crystal & space group & method & elastic stiffness constant C$_{12}$ [GPa] \\
\hline
yttrium germanide (YGe$_{2}$) & C2/m, No. 12 & ML-r2SCAN & 52 \\
calcium rhodium germanide (CaRh$_{2}$Ge) & Fm$\bar{3}$m, No. 225 & ML-r2SCAN & 109 \\
lutetium yttrium cobalt carbide (LuYCo$_{2}$C$_{2}$) & P$\bar{4}$m2, No. 115 & ML-r2SCAN & 60 \\
NbLaPd2Ge4 & Amm2 & ML-r2SCAN & 90 \\
Mg4CoGa5 & P4/mmm & ML-r2SCAN & 50 \\
NdNIn$_{2}$ & Cmcm, No. 63 & ML-r2SCAN & 52 \\
ordered Ta$_{0.5}$Nb$_{0.5}$MoIrPt & P2$_{1}$/m, No. 11 & ML-r2SCAN & 210 \\
LaYHoGa$_{3}$Rh$_{4}$ & P6$_{3}$/mmc, No. 194 & ML-r2SCAN & 113 \\
TbSc$_{2}$Al$_{4}$Ga$_{2}$Pd$_{2}$ & Pmn2$_{1}$, No. 31 & ML-r2SCAN & 68 \\
niobium nickel boride (NbNi$_{2}$B$_{4}$) & Immm, No. 71 & ML-r2SCAN & 175 \\
ordered Si$_{3.75}$Ge$_{1.25}$Ru$_{3}$ & P6$_{3}$/mmc, No. 194 & ML-r2SCAN & 135 \\
Y-Zn-Co compound YZn$_{10}$Co$_{2}$ & Fmmm, No. 69 & ML-r2SCAN & 62 \\
La2CuZn4Si3 & P-4m2 & ML-r2SCAN & 50 \\
Sc3InMn & Cmcm & ML-r2SCAN & 46 \\
lanthanum sulfide (La$_{13}$S$_{24}$) & P$\bar{1}$, No. 2 & ML-r2SCAN & 42 \\
NaYZrS4 & P2/m & ML-r2SCAN & 24 \\
Ti-W compound TiW$_{11}$ & Cmmm, No. 65 & ML-r2SCAN & 197 \\
TiAs$_{2}$O$_{6}$F$_{2}$ & P$\bar{3}$, No. 147 & ML-r²SCAN+rVV10 & 30 \\
Sc3Au2Ga3 & Cmcm & ML-r2SCAN & 72 \\
Zr$_{4}$GeBi$_{7}$ & Pm, No. 6 & ML-r2SCAN & 55 \\
vanadium chromium fluoride (V$_{2}$CrF$_{13}$) & Pnma, No. 62 & ML-r²SCAN+U & 9 \\
Ta2V3Cr6Si3W4 & R-3m & ML-r2SCAN & 165 \\
strontium rhodium selenide (SrRh$_{2}$Se$_{4}$) & Pmmn, No. 59 & ML-r²SCAN+rVV10 & 43 \\
W-Zr-Co compound WZr$_{3}$Co$_{4}$ & Pmmm, No. 47 & ML-r2SCAN & 113 \\
Yb-Fe-Mn compound YbFe$_{6}$Mn$_{6}$ & P6/mmm, No. 191 & ML-r2SCAN & 48 \\
Dy$_{2}$PN & P2/c, No. 13 & ML-r2SCAN & 56 \\
barium ruthenium gallium phosphide (Ba$_{3}$Ru$_{2}$Ga$_{2}$P$_{4}$) & P$\bar{3}$m1, No. 164 & ML-r2SCAN & 56 \\
Ni-Ru-Ga compound Ni$_{6}$RuGa & Pm$\bar{3}$, No. 200 & ML-r2SCAN & 173 \\
Ba-Be-Bi-Rh compound BaBe$_{7}$BiRh$_{8}$ & Immm, No. 71 & ML-r2SCAN & 99 \\
calcium manganese cobalt oxide (Ca$_{8}$MnCo$_{2}$O$_{12}$) & P2$_{1}$2$_{1}$2$_{1}$, No. 19 & ML-r²SCAN+U & 76 \\
barium cobalt sulfide (BaCo$_{2}$S$_{4}$) & Fd$\bar{3}$m, No. 227 & ML-r2SCAN & 75 \\
hafnium titanium zinc nitride (Hf$_{2}$TiZnN) & Pmma, No. 51 & ML-r2SCAN & 92 \\